Approximate values: calculated results with some random noise added.

What does approximate HSE06 give for the binding energy (positive if they attract) (Si_Hf(0) + Zr_Hf(0) → Si_Hf–Zr_Hf(0)) of Si on Hf's site next to Zr on Hf's site in monoclinic HfO2 (P21/c)? about 0.00 eV.
In the approximate PBE0 description of the Ba-N pair (Ba_Hf–N_O) in baddeleyite-type hafnium dioxide (remark: the host may rearrange around Ba_Hf–N_O(+3); the host may rearrange around Ba_Hf(0); the host may rearrange around N_O(+3)), the binding energy (positive if they attract) (Ba_Hf(0) + N_O(+3) → Ba_Hf–N_O(+3)) is 3.10 eV.
When the Al-Cl pair (Al_Zr–Cl_O) in monoclinic zirconium oxide is treated with approximate PBE0, the binding energy (positive if they attract) (Al_Zr(-1) + Cl_O(0) → Al_Zr–Cl_O(-1)) is 1.45 eV.
For the B-vacancy pair (B_Mg–V_O) in rock-salt magnesia (remark: B_Mg–v_O can rearrange into a lower defect), the approximate r2SCAN binding energy (positive if they attract) (B_Mg(+1) + v_O(+1) → B_Mg–v_O(+2)) is about 0.37 eV.
Turning to C on P's site next to a vacancy of In in zinc-blende InP (F-43m) (remark: C_P–v_In(+3) can rearrange into a lower defect; C_P–v_In can rearrange into a lower defect; v_In(0) can rearrange into a lower defect; the host may rearrange around v_In(0); v_In can rearrange into a lower defect), the approximate HSE06 binding energy (positive if they attract) (Fermi level at the valence band's top) amounts to about 3.02 eV.
Here the binding energy (positive if they attract) (Mg_Hf(0) + Y_Zr(-1) → Mg_Hf–Y_Zr(-1)) for the Mg-Y pair (Mg_Hf–Y_Zr) in monoclinic HfZrO4 (HZO) (Pc, monoclinic, long-range-ordered alloy) (remark: the host may rearrange around Mg_Hf(0)) is given by approximate HSE06 as 0.0 eV.
Result for the C-F pair (C_O–F_O) in α-aluminium oxide (R-3c, rhombohedral) (remark: C_O–F_O(+4) may not be converged), approximate HSE06 level, binding energy (positive if they attract) (C_O(+3) + F_O(+1) → C_O–F_O(+4)): about -1.1 eV.
Question: For the Cl-Si pair (Cl_O–Si_Zr) in m-zirconium oxide, what is the binding energy (positive if they attract) (Cl_O(+1) + Si_Zr(0) → Cl_O–Si_Zr(+1)) in approximate r2SCAN? Answer: about 1.02 eV.
Method: approximate HSE06; property: binding energy (positive if they attract) (C_B(-1) + Mg_B(-1) → C_B–Mg_B(-2)); structure: the C-Mg pair (C_B–Mg_B) in hexagonal boron nitride (remark: C_B–Mg_B(-2) has rearranged away from the named sites); value: 0.91 eV.
The approximate HSE06 binding energy (positive if they attract) (N_S(-1) + H_i(+1) → N_S–H_i(0)) for the N-H pair (N_S–H_i) in 2H-tungsten disulphide is about 3.04 eV.
Density functional theory with approximate r2SCAN puts the binding energy (positive if they attract) (F_O(+1) + O_i(0) → F_O–O_i(+1)) for the F-O pair (F_O–O_i) in corundum (aluminium oxide) (remark: the host may rearrange around F_O–O_i(+1)) at 0.35 eV.
